crystal, symmetry, method, Poisson ratio
Mg5As8, C2/m, ML-r2SCAN, 0.258
Mo₂Au₄GaSi, No. 164, ML-r2SCAN, 0.399
Sc₆Co₂Sn, No. 160, ML-r2SCAN, 0.298
Ca₅Sb₃, No. 193, ML-r2SCAN+rVV10, 0.210
Ti₃Au₄Pd₂, No. 59, ML-r2SCAN, 0.356
C3H6AuClN2S, P-1, ML-r2SCAN+rVV10, 0.319
ScAlCuPO8, P-1, ML-r2SCAN, 0.276
Tl₃NdAs₂S₈, No. 147, ML-r2SCAN+rVV10, 0.306
Ta3Pt2, I4/mmm, ML-r2SCAN, 0.344
Sr2Ni4ZnHg3, P4/mmm, ML-r2SCAN, 0.363
Ta₁₄Ir₂Se₁₃O₃, No. 55, ML-r2SCAN+rVV10, 0.247
Ca₂CoPtZn, No. 44, ML-r2SCAN, 0.293
NiGeSe₃, No. 2, ML-r2SCAN+rVV10, 0.269
ThPaVTc3, Cmmm, ML-r2SCAN, 0.410
Y₂Co₃Sn, No. 164, ML-r2SCAN, 0.262
NbWGa₃, No. 63, ML-r2SCAN, 0.282
SrCa₁₁, No. 164, ML-r2SCAN, 0.286
Eu₇Br₂F₁₂, No. 174, ML-r2SCAN, 0.309
Mn2Cu3Pd4Pt5, P4/mmm, ML-r2SCAN, 0.342
BiNiO₃, No. 14, ML-r2SCAN, 0.298
Ti₁₀AlV₉Pd₆W₂, No. 129, ML-r2SCAN, 0.324
SmCaSi₂, No. 38, ML-r2SCAN, 0.202
K3Ni2O4, P21/m, ML-r2SCAN+U, 0.312
Sc2Zn13In3Cu3, C2, ML-r2SCAN+rVV10, 0.297
YHfTa₂C₄, No. 10, ML-r2SCAN, 0.192
ScAgPd₆O₈, No. 200, ML-r2SCAN, 0.388
MgFe3Co8O16, R-3, ML-r2SCAN+U, 0.324
CaHfC₄, No. 191, ML-r2SCAN, 0.238
MgFeV(AsO4)2F2, P-1, ML-r2SCAN+U, 0.269
CaCr₄Pt₅, No. 12, ML-r2SCAN, 0.292
BaPr2MgO5, Immm, ML-r2SCAN+U, 0.286
Ba3NiAm2O9, P-3m1, ML-r2SCAN, 0.278